Formula	Functional	Remark	Electron Schottky barrier [eV]
PtSn4 on Si(110), with segregated Pt	ML-r²SCAN with HSE06 band edges	this method failed a lab check	0.73
YAu/InAs(110)	ML-r²SCAN with HSE06 band edges	this method failed a lab check	-0.58
Pd3Sn/c-BN(110)	ML-r²SCAN with HSE06 band edges	this method failed a lab check	2.54
ZrB12/ZnSe(001)	ML-r²SCAN with HSE06 band edges	this method failed a lab check	0.77
PtSi on diamond(110)	ML-r²SCAN with HSE06 band edges	this method failed a lab check	4.41
ZrIr2/AlGaAs2(001)	ML-r²SCAN with HSE06 band edges	this method failed a lab check	0.72
MoSi2/ZnO(000-1)	ML-r²SCAN with HSE06 band edges	this method failed a lab check	0.04
MgGa2/β-Ga2O3(001)	ML-r²SCAN with HSE06 band edges	this method failed a lab check	0.09
YIr/diamond(001)	ML-r²SCAN with HSE06 band edges	this method failed a lab check	4.46
CaGe/4H-SiC(0001)	ML-r²SCAN with HSE06 band edges	this method failed a lab check	0.84
WP2/AlN(0001)	ML-r²SCAN with HSE06 band edges	this method failed a lab check	2.31
FeGe/Si(001)	ML-r²SCAN with HSE06 band edges	this method failed a lab check	0.47
ZrPd3/GaN(0001)	ML-r²SCAN with HSE06 band edges	this method failed a lab check	1.22
RhGe/c-BN(001)	ML-r²SCAN with HSE06 band edges	this method failed a lab check	3.47
TiRh3/BP(001)	ML-r²SCAN with HSE06 band edges	this method failed a lab check	1.25
Ni2Ga3/CdZnTe2(001)	ML-r²SCAN with HSE06 band edges	this method failed a lab check	0.65
ZrVSi/InP(001)	ML-r²SCAN with HSE06 band edges	this method failed a lab check	0.29
Zr3Ga2/ZnS(001)	ML-r²SCAN with HSE06 band edges	this method failed a lab check	1.02
LaSi/AlN(000-1)	ML-r²SCAN with HSE06 band edges	this method failed a lab check	2.71
Mg on O-terminated diamond(110)	ML-r²SCAN with HSE06 band edges	this method failed a lab check	3.85
WB2/Si(001), with S segregation	ML-r²SCAN with HSE06 band edges	this method failed a lab check	0.39
TiFe2/Si(001), with Se segregation	ML-r²SCAN with HSE06 band edges	this method failed a lab check	0.38
RhO2/Ge(110)	ML-r²SCAN with HSE06 band edges	this method failed a lab check	0.51
YNi/Si(111), with Ti segregation	ML-r²SCAN with HSE06 band edges	this method failed a lab check	0.31